Estimated by a model fitted to DFT

Q: What does estimated r2SCAN+rVV10 give for B13C2(01-12)/V2GaC(0001)?
A: The work of separation is 6.4 J/m².

Q: What does estimated r2SCAN+rVV10 give for Li(100)/NiTiO3(10-11) (remark: this method failed a lab check: work of separation)?
A: The work of separation is 1.9 J/m².

Task: estimate the estimated r2SCAN+rVV10 result for R-3 Mo3Te4(11-20) on I4/mmm Sm2O2Te(101) (remark: this method failed a lab check: work of separation).
Answer: work of separation 0.6 J/m²

Task: estimate the estimated r2SCAN+rVV10 result for HfSi2(010)/Lu(10-10).
Answer: work of separation 3.5 J/m²

Task: estimate the estimated r2SCAN+rVV10 result for P6/mmm YB2(10-11) on F-43m ZnS(110) (remark: this method failed a lab check: work of separation).
Answer: work of separation 1.5 J/m²

Task: estimate the estimated r2SCAN+rVV10 result for Fm-3m Ag(110) on Fm-3m BaO(100) (remark: this method failed a lab check: work of separation).
Answer: work of separation 0.7 J/m²

Q: What does estimated r2SCAN+rVV10 give for CdF2(110)/Na3Sb(10-10)?
A: The work of separation is 1.2 J/m².

Task: estimate the estimated r2SCAN+rVV10 result for Bi(0001) on MoO2(010) (tugarinovite structure) (remark: this method has passed no lab check, and failed one on pairs that react).
Answer: work of separation 0.4 J/m²

Task: estimate the estimated r2SCAN+rVV10 result for Fm-3m Ca(111) on Pm-3m Ca3BiN(110) (remark: this method failed a lab check: work of separation).
Answer: work of separation 0.9 J/m²

Task: estimate the estimated r2SCAN+rVV10 result for SrNbO3(100)/Cu3TaSe4(110) (remark: this method failed a lab check: work of separation).
Answer: work of separation 1.5 J/m²

Task: estimate the estimated r2SCAN+rVV10 result for Sc(0001) on HfO2(001) (baddeleyite structure) (remark: this method failed a lab check: a work of adhesion's change between two substrates).
Answer: work of separation 2.5 J/m²

Q: What does estimated r2SCAN+rVV10 give for TaTe2(20-1)/Ni2Ge(100)?
A: The work of separation is 1.1 J/m².

Q: What does estimated r2SCAN+rVV10 give for Fm-3m Rb2Se(110) on C2/m Ga2O3(100)?
A: The work of separation is 0.7 J/m².

Q: What does estimated r2SCAN+rVV10 give for Pm-3m SrTl(111) on Pbca HfO2(011) (remark: this method failed a lab check: work of separation)?
A: The work of separation is 1.4 J/m².

Task: estimate the estimated r2SCAN+rVV10 result for V3Ge(100)/Ca2Ta2O7(100) (remark: this method failed a lab check: work of separation).
Answer: work of separation 1.4 J/m²

Task: estimate the estimated r2SCAN+rVV10 result for Mo2N(100)/Ba2ZnN2(001) (remark: this method failed a lab check: work of separation).
Answer: work of separation 1.3 J/m²

Task: estimate the estimated r2SCAN+rVV10 result for C2/m Nb2Se(001) on Pnma NiGe(011).
Answer: work of separation 1.3 J/m²

Task: estimate the estimated r2SCAN+rVV10 result for PtSn2(110)/Co2MnSi(110).
Answer: work of separation 2.5 J/m²

Q: What does estimated r2SCAN+rVV10 give for β-W(111)/K3Bi(10-10) (remark: this method failed a lab check: work of separation)?
A: The work of separation is 1.4 J/m².

Task: estimate the estimated r2SCAN+rVV10 result for Cs(111)/Li3P(0001) (remark: this method failed a lab check: work of separation).
Answer: work of separation 0.3 J/m²

Task: estimate the estimated r2SCAN+rVV10 result for Pbcn Rh2O3(100) on P-3m1 MgO2H2(0001).
Answer: work of separation 0.9 J/m²

Q: What does estimated r2SCAN+rVV10 give for Au(110)/CdAs2O6(10-10) (remark: this method failed a lab check: work of separation)?
A: The work of separation is 0.9 J/m².

Q: What does estimated r2SCAN+rVV10 give for Pd3Sn(111)/Ag(111)?
A: The work of separation is 2.6 J/m².

Task: estimate the estimated r2SCAN+rVV10 result for Pm-3m PrCd(111) on Pnnm FeP2(010) (remark: this method failed a lab check: work of separation).
Answer: work of separation 2.7 J/m²

Q: What does estimated r2SCAN+rVV10 give for R-3m KNdTe2(10-14) on F-43m BP(110)?
A: The work of separation is 0.8 J/m².

Task: estimate the estimated r2SCAN+rVV10 result for VIr3(111)/Na2Te(111) (remark: this method failed a lab check: work of separation).
Answer: work of separation 0.9 J/m²

Task: estimate the estimated r2SCAN+rVV10 result for VB2(10-12)/ZrC(100).
Answer: work of separation 2.8 J/m²

Q: What does estimated r2SCAN+rVV10 give for Pm-3n Nb3Pt(110) on Ia-3 In2O3(110) (remark: this method failed a lab check: work of separation)?
A: The work of separation is 3.7 J/m².

Q: What does estimated r2SCAN+rVV10 give for Pm-3m TmAu(100) on Pnma Ca2Si(011) (remark: this method failed a lab check: work of separation)?
A: The work of separation is 1.8 J/m².

Task: estimate the estimated r2SCAN+rVV10 result for SrMg(100)/SrMg2Bi2(0001) (remark: this method failed a lab check: work of separation).
Answer: work of separation 1.1 J/m²

Q: What does estimated r2SCAN+rVV10 give for P63/mmc K3As(0001) on P4/mbm KAlF4(102)?
A: The work of separation is 0.4 J/m².

Task: estimate the estimated r2SCAN+rVV10 result for TiAl3(112)/trigonal SiO2(10-10) (remark: this method failed a lab check: work of separation).
Answer: work of separation 2.9 J/m²